Neural-network predictions

We ran ML-r2SCAN+rVV10 on cubic InP (110) deposited on cubic Rb₂PbCl₆ (100) (remark: this method failed a lab check) and found that its work of separation is 0.37 J/m2. When orthorhombic InOF (101) deposited on cubic LaPd₃ (111) is calculated with ML-r2SCAN+rVV10 (remark: this method failed a lab check), the work of separation is 1.82 J/m2. We ran ML-r2SCAN+rVV10 on CdI2-type PdTe₂ (0001) deposited on D019 Ti₃Al (0001) (remark: this method failed a lab check) and found that its work of separation is 2.42 J/m2. When B1 MgO (100) deposited on hexagonal perovskite Ba₅Nb₄O₁₅ (0001) is calculated with ML-r2SCAN+rVV10 (remark: this method failed a lab check), the work of separation is 0.54 J/m2. When orthorhombic Nb₅B₆ (010) deposited on orthorhombic CaH₂ (011) is calculated with ML-r2SCAN+rVV10 (remark: this method failed a lab check), the work of separation is 1.97 J/m2. When body-centered cubic Na (111) deposited on face-centered cubic Au (111), fit 2 is calculated with ML-r2SCAN+rVV10 (remark: this method failed a lab check), the work of separation is 1.61 J/m2. When Fm-3m NaBr(110) on Pnnm FeP2(001) is calculated with ML-r2SCAN+rVV10 (remark: this method failed a lab check), the work of separation is 0.49 J/m2. We ran ML-r2SCAN+rVV10 on rhombohedral Cs₂O (0001) deposited on rhombohedral Al₂O₃ (011̄2), fit 2 (remark: this method failed a lab check) and found that its work of separation is 0.27 J/m2. When orthorhombic BaPd (010) deposited on tetragonal Sr₂ZnN₂ (001) is calculated with ML-r2SCAN+rVV10 (remark: this method failed a lab check), the work of separation is 0.63 J/m2. We ran ML-r2SCAN+rVV10 on Ima2 Sr2In2O5(100) on F-43m CdTe(110) (remark: this method failed a lab check) and found that its work of separation is 1.37 J/m2. When rhombohedral YOF (0001) deposited on cubic GaAs (111)B is calculated with ML-r2SCAN+rVV10 (remark: this method failed a lab check), the work of separation is 0.42 J/m2. When monoclinic TaS₃ (101̄) deposited on cubic Mg₂Si (110) is calculated with ML-r2SCAN+rVV10 (remark: this method failed a lab check), the work of separation is 0.74 J/m2. When cubic SrF₂ (110) deposited on α-V₃S (100), fit 3 is calculated with ML-r2SCAN+rVV10 (remark: this method failed a lab check), the work of separation is 0.98 J/m2. We ran ML-r2SCAN+rVV10 on monoclinic NdPO₄ (001) deposited on orthorhombic Rb₂S₅ (001) (remark: this method failed a lab check) and found that its work of separation is 0.51 J/m2. We ran ML-r2SCAN+rVV10 on monoclinic ZrS₃ (001) deposited on γ-Li₃PO₄ (101) (remark: this method failed a lab check) and found that its work of separation is 0.28 J/m2. We ran ML-r2SCAN+rVV10 on Fm-3m NdS(100) on Fm-3m PbF2(111), fit 3 (remark: this method failed a lab check) and found that its work of separation is 1.08 J/m2.